# Learned estimates of DFT results for real and hypothetical materials (not first-principles results)

With ML-r2SCAN+rVV10, we obtain for La15P8OsS6 (No. 139) a plasma energy of 2.30 eV.